A fitted model's guesses for real and hypothetical materials (not simulated directly)

ML-r2SCAN+rVV10 predicts that RhY2O6 (P2_1) has a density of 5.50 g/cm³. ML-r2SCAN predicts that Au2Pd9V29Al24La10 (P2_1/m) has a net magnetic moment of 0.001 μB per atom. ML-r2SCAN gives Sn3Ga4NiSr2 (P-4m2) a rms Fermi velocity of 6.24 ×10⁵ m/s. ML-r2SCAN predicts that SmGaGe2O7 (C2) has a vibrational free energy (298 K) of 45 meV/atom. ML-r2SCAN predicts that LaCu2In (Pmma) has a permittivity at 633 nm (ε2) of 17.5. ML-r2SCAN+U+rVV10 predicts that Ni3TlO6 (Immm) has a net magnetic moment of 0.141 μB per atom. ML-r2SCAN+rVV10 predicts that copper(II) selenate (CuSeO4) (P2_1/m) has a gap slope with pressure of -40 meV/GPa. ML-PBEsol gives Ta8Sr2O11 (I4/mmm) a states at Fermi level of 0.232 per eV per atom. ML-r2SCAN+rVV10 gives GeCl2 (I4mm) a distance to the next conduction band of 0.72 eV. ML-r2SCAN gives H2AuSn3 (C2) an elastic constant (C66) of 16.5 GPa. ML-r2SCAN with HSE06's shift predicts that amorphous Zr0.57Y0.27Si0.16O1.865 (remark: a learned potential made the glass; this method failed a lab check) has a refractive index at 633 nm of 2.035. ML-r2SCAN+rVV10 and PBEsol+U predicts that Ga4MgZnSe8 (C2) has a largest longitudinal d of 1.9 pC/N. ML-r2SCAN shifted to the HSE06 gap gives Fe2CoTmO8 (P2/c) a birefringence at long wavelengths of 0.31. ML-r2SCAN+U predicts that Ni3Fe8Sr2Sb2O22 (C2/m) has a hole density of states mass of 2.45 m_e. ML-r2SCAN gives CaIn2Zn (Cmcm) a resistivity times mean free path of 19.0 ×10⁻¹⁶ Ω m². ML-r2SCAN gives Sn6MgSr2Sb (Pmm2) a rms Fermi velocity of 7.10 ×10⁵ m/s.